# Output of a DFT surrogate for possibly hypothetical materials

crystal	symmetry	method	result
Cs3KZn2H8 (cesium potassium zinc hydride)	P-3m1	ML-DFT (r2SCAN)	optical dielectric constant calculated with r2SCAN 2.87
NaBiMo2O8 (sodium bismuth molybdenum oxide)	C2/c	ML-DFT (r2SCAN)	high-frequency dielectric constant ε∞ 5.04
AgPt(SeO4)2	C2/m	ML-hybrid DFT (HSE06)	high-frequency dielectric constant ε∞ 4.10
Cs2Rb3AtO6	C2/m	ML-DFT (r2SCAN)	high-frequency dielectric constant ε∞ 3.23
MnTlSn4O12 (manganese thallium tin oxide)	P1	ML-hybrid DFT (HSE06)	high-frequency dielectric constant ε∞ 4.66
CuAl2SiBS7	P3_1	ML-DFT (r2SCAN)	optical dielectric constant calculated with r2SCAN 5.56
NaH3F4	R-3c	ML-hybrid DFT (HSE06)	high-frequency dielectric constant ε∞ 1.86
BaSrYNbO6	P-1	ML-hybrid DFT (HSE06)	high-frequency dielectric constant ε∞ 4.11
KHSO3	C2/m	ML-hybrid DFT (HSE06)	high-frequency dielectric constant ε∞ 2.21
SrScZnRuO6	Pc	ML-r2SCAN and HSE06	high-frequency dielectric constant ε∞ 5.41
YGaN2 (yttrium gallium nitride)	I-42d	ML-DFT (r2SCAN)	high-frequency dielectric constant ε∞ 6.24
Cs4MgHgCl8 (cesium magnesium mercury chloride)	P2_1/m	ML-hybrid DFT (HSE06)	high-frequency dielectric constant ε∞ 2.68
As2Cr4O17	P-1	ML-DFT (r2SCAN)	high-frequency dielectric constant ε∞ 3.90
Na2BSeO4F3	P-1	ML-hybrid DFT (HSE06)	high-frequency dielectric constant ε∞ 2.11
ScPSe3	R3m	ML-DFT (r2SCAN)	high-frequency dielectric constant ε∞ 11.0
Ca(BF4)F	C2/c	ML-hybrid DFT (HSE06)	high-frequency dielectric constant ε∞ 1.86
W2MnF9 (tungsten manganese fluoride)	I4_1/a	ML-hybrid DFT (HSE06)	high-frequency dielectric constant ε∞ 2.42
Y2MgZrO6	P21/c	ML-DFT (r2SCAN)	high-frequency dielectric constant ε∞ 4.11
PdZnPt2O7 (palladium zinc platinum oxide)	C2	ML-hybrid DFT (HSE06)	high-frequency dielectric constant ε∞ 7.46
K2Be2Si3O9	P2_1/c	ML-hybrid DFT (HSE06)	high-frequency dielectric constant ε∞ 2.38
Ac4Mg8V3PN16	Pmn21	ML-hybrid DFT (HSE06)	high-frequency dielectric constant ε∞ 5.62
Ba2CuTi2O7 (barium copper titanium oxide)	P-42_1m	ML-hybrid DFT (HSE06)	high-frequency dielectric constant ε∞ 3.68
CaMg5S6 (calcium magnesium sulfide)	C2/m	ML-hybrid DFT (HSE06)	high-frequency dielectric constant ε∞ 4.87
Zn5TeSe4	I-4m2	ML-DFT (r2SCAN)	optical dielectric constant calculated with r2SCAN 6.70
Cu3NbS4 (copper niobium sulfide)	P-43m	ML-hybrid DFT (HSE06)	high-frequency dielectric constant ε∞ 5.52
Cu2Tl2GeTe4	Fmm2	ML-DFT (r2SCAN)	high-frequency dielectric constant ε∞ 16.4
AgAlF6 (silver aluminum fluoride)	R-3	ML-hybrid DFT (HSE06)	high-frequency dielectric constant ε∞ 3.01
Ba2SrAl2HgP6	Pm	ML-hybrid DFT (HSE06)	high-frequency dielectric constant ε∞ 8.7
KAl2SbO6	Cmcm	ML-hybrid DFT (HSE06)	high-frequency dielectric constant ε∞ 2.63
NbO(AsO4)	P-4	ML-DFT (r2SCAN)	high-frequency dielectric constant ε∞ 4.03
NaNbO3	Pm-3m	ML-B3LYP	high-frequency dielectric constant ε∞ 4.96
K4HgAs2	R-3m	ML-r2SCAN and r2SCAN+rVV10	high-frequency dielectric constant ε∞ 4.74